Machine-learning estimates for real and hypothetical materials:

ML-r2SCAN+rVV10 with HSE06 band edges run on Ru(0001) [P63/mmc] on top of Li3Sb(110) [Fm-3m], coincidence cell 2 (remark: this method failed a lab check) finished: barrier height Φ_Bp = 0.82 eV
ML-r2SCAN+rVV10 with HSE06 band edges run on AuZn(100) [Pm-3m] on top of AlN(11-20) [P63mc] (remark: this method failed a lab check) finished: barrier height Φ_Bp = 2.79 eV
ML-r2SCAN+rVV10 with HSE06 band edges run on I41md TaAs(101) on P63/mmc MoTe2(0001) (remark: this method failed a lab check) finished: barrier height Φ_Bp = 0.78 eV
ML-r2SCAN+rVV10 with HSE06 band edges run on PdGa(111) [P213] on top of PbS(110) [Fm-3m] (remark: this method failed a lab check) finished: barrier height Φ_Bp = 0.52 eV
ML-r2SCAN+rVV10 with HSE06 band edges run on TiW(100) [Fd-3m] [bcc (100)] on top of LaOF(001) [P4/nmm] (remark: this method failed a lab check) finished: barrier height Φ_Bp = 4.10 eV
ML-r2SCAN+rVV10 with HSE06 band edges run on Pd(100) [Fm-3m] on top of CsPbF3(100) [Pm-3m], coincidence cell 2 (remark: this method failed a lab check) finished: barrier height Φ_Bp = 0.56 eV
ML-r2SCAN+rVV10 with HSE06 band edges run on IrSi(010) [Pnma] on top of Bi2Sn2O7(110) [Fd-3m] (remark: this method failed a lab check) finished: barrier height Φ_Bp = 2.68 eV
ML-r2SCAN+rVV10 with HSE06 band edges run on MnGa(110) [P4/mmm] on top of RbTbSe2(10-14) [R-3m], coincidence cell 2 (remark: this method failed a lab check; 4f levels left out) finished: barrier height Φ_Bp = 1.75 eV
ML-r2SCAN+rVV10 with HSE06 band edges run on Nb2C(100) [Pnma] on top of Zr3GeO8(101) [I-42m] (remark: this method failed a lab check) finished: barrier height Φ_Bp = 4.45 eV
ML-r2SCAN+rVV10 with HSE06 band edges run on RhTe(10-11) [P63/mmc] on top of LaGaO3(110) [Pnma] (remark: this method failed a lab check) finished: barrier height Φ_Bp = 3.06 eV
ML-r2SCAN+rVV10 with HSE06 band edges run on Pnma NiSi(001) on P-3m1 Ho2O2Se(0001) (remark: this method failed a lab check; 4f levels left out) finished: barrier height Φ_Bp = 1.89 eV
ML-r2SCAN+rVV10 with HSE06 band edges run on Ti(0001) [P63/mmc] on top of InGaN2(100) [Pmc21] [wurtzite (11-20)] (remark: this method failed a lab check) finished: barrier height Φ_Bp = 1.81 eV
ML-r2SCAN+rVV10 with HSE06 band edges run on MgB2(0001) [P6/mmm] on top of YN(100) [Fm-3m] (remark: this method failed a lab check) finished: barrier height Φ_Bp = 0.90 eV
ML-r2SCAN+rVV10 with HSE06 band edges run on Fm-3m TaC(100) on Pm-3m SrTiO3(110) (remark: this method failed a lab check) finished: barrier height Φ_Bp = 3.23 eV
ML-r2SCAN+rVV10 with HSE06 band edges run on P63/mmc Tb(0001) on P4/nmm ThOTe(001) (remark: this method failed a lab check; 4f levels left out) finished: barrier height Φ_Bp = 0.91 eV
ML-r2SCAN+rVV10 with HSE06 band edges run on Fm-3m Pt(110) on P42/mnm ZnSb2O6(100) (remark: this method failed a lab check) finished: barrier height Φ_Bp = 2.65 eV
ML-r2SCAN+rVV10 with HSE06 band edges run on Nb4O5(100) [P42/nmc] on top of Pr2O2S(0001) [P-3m1], coincidence cell 3 (remark: this method failed a lab check; 4f levels left out) finished: barrier height Φ_Bp = 2.91 eV
ML-r2SCAN+rVV10 with HSE06 band edges run on VIr3(111) [Pm-3m] on top of KF(100) [Fm-3m] (remark: this method failed a lab check) finished: barrier height Φ_Bp = 5.52 eV
ML-r2SCAN+rVV10 with HSE06 band edges run on NdCd(100) [Pm-3m] on top of LaNbO4(110) [C2/c] (remark: this method failed a lab check; 4f levels left out) finished: barrier height Φ_Bp = 4.74 eV
ML-r2SCAN+rVV10 with HSE06 band edges run on Fm-3m Al(111) on I41/a NbO2(100) (remark: this method failed a lab check) finished: barrier height Φ_Bp = 1.13 eV
ML-r2SCAN+rVV10 with HSE06 band edges run on Cmcm ZrSi2(010) on R-3m B6O(10-11), fit 2 (remark: this method failed a lab check) finished: barrier height Φ_Bp = 1.73 eV
ML-r2SCAN+rVV10 with HSE06 band edges run on Au(100) [Fm-3m] on top of SrF2(110) [Fm-3m] (remark: this method failed a lab check) finished: barrier height Φ_Bp = 4.50 eV
ML-r2SCAN+rVV10 with HSE06 band edges run on Ta2Se(001) [P4/nmm] on top of NaInS2(10-14) [R-3m] (remark: this method failed a lab check) finished: barrier height Φ_Bp = 2.07 eV
ML-r2SCAN+rVV10 with HSE06 band edges run on TaB2(10-12) [P6/mmm] on top of InGaO3(10-10) [P63/mmc] (remark: this method failed a lab check) finished: barrier height Φ_Bp = 3.15 eV